Approximate values: calculated results with some random noise added.

Evaluating the vacancy formation energy (VFE) for V_W-mediated Ta_W diffusion in W with approximate r2SCAN meta-GGA gives about 4.21 eV.
For reference, the approximate r2SCAN meta-GGA vacancy formation energy (VFE) for V_Rh-mediated Ru_Rh diffusion in Rh is about 1.9 eV.
Modelling In migration by the vacancy mechanism in W (Im-3m, bcc, on W's site, paired with a vacancy of W) with approximate r2SCAN meta-GGA, one finds that the vacancy formation energy (VFE) is 3.90 eV.
If approximate r2SCAN meta-GGA is used for V_Au-mediated Ti_Au diffusion in Au, the resulting vacancy formation energy (VFE) is 0.61 eV.
The vacancy formation energy (VFE) for Pd migration by the vacancy mechanism in Ag (Fm-3m, fcc, on Ag's site, paired with a vacancy of Ag), according to approximate r2SCAN meta-GGA, is about 0.85 eV.
At the approximate r2SCAN meta-GGA level, the vacancy formation energy (VFE) for Ni migration by the vacancy mechanism in Ru (P63/mmc, hcp, on Ru's site, paired with a vacancy of Ru) is about 2.8 eV.
Property: vacancy formation energy (VFE); system: V_Ni-mediated Mo_Ni diffusion in Ni; approximate r2SCAN meta-GGA value: about 1.23 eV.
For V_Ni-mediated Mo_Ni diffusion in Ni, the vacancy formation energy (VFE) expected from approximate r2SCAN meta-GGA is 1.1 eV.
Result for V_Rh-mediated Au_Rh diffusion in Rh, approximate r2SCAN meta-GGA level, vacancy formation energy (VFE): about 2.26 eV.
Approximate r2SCAN meta-GGA puts the vacancy formation energy (VFE) for V_Rh-mediated Ru_Rh diffusion in Rh at 1.51 eV.
For reference, the approximate r2SCAN meta-GGA vacancy formation energy (VFE) for V_Pt-mediated Zr_Pt diffusion in Pt is 0.8 eV.
In the approximate r2SCAN meta-GGA description of V_Mo-mediated Pd_Mo diffusion in Mo, the vacancy formation energy (VFE) is about 3.1 eV.
Note on V_Ru-mediated Mo_Ru diffusion in Ru: vacancy formation energy (VFE) with approximate r2SCAN meta-GGA is 3.1 eV.
As for In migration by the vacancy mechanism in Ru (P63/mmc, hcp, on Ru's site, paired with a vacancy of Ru), the vacancy formation energy (VFE) with approximate r2SCAN meta-GGA comes out at 2.5 eV.
Using approximate r2SCAN meta-GGA, we find that the vacancy formation energy (VFE) for V_Rh-mediated Pd_Rh diffusion in Rh is 1.7 eV.
Within the approximate r2SCAN meta-GGA approximation, the vacancy formation energy (VFE) for V_Al-mediated Cr_Al diffusion in Al (remark: The lowest form has the vacancy as far from the guest as the definition allows, so they may repel, and be kept together only by the definition) takes the value 0.76 eV.
